Calculated results with some random noise added

* HfZrO4 [Pc], substitutional Sc on the Hf site and N on the O sublattice side by side, an ordered alloy: approximate HSE06 thermodynamic charge transition level (+3/+2) from the valence band 1.24 eV
* bixbyite In2O3, V_In-H_i complex: approximate HSE06 (remark: the host may rearrange around v_In–H_i(+1)) transition level above valence band (+1/-2) 1.02 eV
* wurtzite GaN, nearest-neighbor pair of a fluorine interstitial and substitutional carbon on the nitrogen sublattice: approximate HSE06 (remark: C_N–F_i(+1) can rearrange into a lower defect; the host may rearrange around C_N–F_i(+1); C_N–F_i can rearrange into a lower defect) transition level for +1/0 relative to the VBM -0.03 eV
* 4H-SiC, substitutional Cl on the C site paired with the C_i defect at nearest-neighbour distance: approximate HSE06 (remark: Cl_C–C_i(+1) has rearranged away from the named sites; Cl_C–C_i(0) has rearranged away from the named sites) ε(+1/0) − E_V 3.03 eV
* quartz-type GeO2, Mg on Ge's site: approximate HSE06 (remark: the host may rearrange around Mg_Ge(0); the host may rearrange around Mg_Ge(+1)) location of ε(+1/0) above the valence band edge 0.59 eV
* rutile SnO2, nearest-neighbor pair of antimony replacing a tin atom and substitutional niobium on the tin sublattice: approximate HSE06 (remark: at or just beyond a band edge in HSE06) +1/0 thermodynamic level (from VBM) 2.36 eV
* monoclinic Ga2O3, substitutional In on the Ga site with Ca occupying one Ga site as its nearest neighbour: approximate HSE06 transition level above valence band (+1/0) 0.61 eV
* β-Si3N4, Hf_Si-Hf_Si complex: approximate HSE06 ε(-1/-2) referenced to the valence band edge 5.59 eV
* zinc-blende ZnS [F-43m], vacancy of S next to a vacancy of Zn: approximate HSE06 (remark: the host may rearrange around v_S–v_Zn(+2)) thermodynamic charge transition level (+2/0) from the valence band -0.1 eV
* zinc-blende GaAs [F-43m], complex of a single As atom replacing Ga and Sn on the Ga sublattice at nearest-neighbour separation: approximate HSE06 +3/+2 ionization level above the VBM 0.61 eV
* rock-salt MgO, Ga substituting for Mg with a single Ti atom replacing Mg as its nearest neighbour: approximate HSE06 location of ε(+1/-1) above the valence band edge 5.61 eV
* α-Al2O3, complex of Ge substituting for Al and N replacing an O atom: approximate HSE06 +1/0 charge-state transition energy above the VBM 2.11 eV
* zincite (ZnO), complex of the O vacancy and a vacancy on the Zn sublattice at nearest-neighbour separation: approximate HSE06 transition level for +1/0 relative to the VBM 0.86 eV
* cubic Y2O3, F on O's site next to a vacancy of Y: approximate HSE06 (remark: at or just beyond a band edge in HSE06) -2/-4 charge-state transition energy above the VBM 6 eV
* monoclinic HfO2, Lu on the Hf site next to a F interstitial: approximate HSE06 (remark: Lu_Hf–F_i(0) can rearrange into a lower defect; the host may rearrange around Lu_Hf–F_i(0); the host may rearrange around Lu_Hf–F_i(-1); Lu_Hf–F_i can rearrange into a lower defect) location of ε(0/-1) above the valence band edge 0.87 eV
* diamond, first-neighbour pair formed by the C monovacancy and one Mg atom in place of a host C atom: approximate HSE06 energy of the 0/-1 transition above the valence band top 2.55 eV
* wurtzite BeO, F_O substitutional defect and one B atom in place of a host Be atom side by side: approximate HSE06 (remark: B_Be–F_O can rearrange into a lower defect) +2/+1 thermodynamic level (from VBM) 5.67 eV
* wurtzite AlN [P63mc], vacancy on the nitrogen site: approximate HSE06 (remark: at or just beyond a band edge in HSE06) transition level above valence band (-2/-3) 5.54 eV
* hafnon (HfSiO4), P on Si's site next to Y on Hf's site: approximate HSE06 transition level above valence band (0/-2) 5.66 eV
* silicon, vacant Si site adjacent to a single In atom replacing Si: approximate HSE06 transition level above valence band (0/-1) 1.02 eV
* zinc-blende AlAs [F-43m], tellurium on the arsenic site next to an extra, interstitial hydrogen atom: approximate HSE06 (remark: Te_As–H_i(+2) is lower with its parts further apart) E(+2/0) − E_VBM 0.48 eV
* h-BN, complex of Si in place of one B atom and a vacant B site: approximate HSE06 (remark: Si_B–v_B(+1) has rearranged away from the named sites) ε(+1/0) above the valence band maximum 1.45 eV